Surrogate-model predictions

At the surrogate hybrid DFT (HSE06) level, Cu on In's site next to a vacancy of In in zinc-blende InP (F-43m) shows a binding energy (positive if they attract) (Cu_In(0) + v_In(0) + h⁺ → Cu_In–v_In(+1)) of 1.18 eV.
According to ML-estimated hybrid DFT (HSE06), a P–In defect pair (PS–InZn) in zincblende zinc sulfide has a binding energy (positive if they attract) (between neutral defects) of 3.3 eV.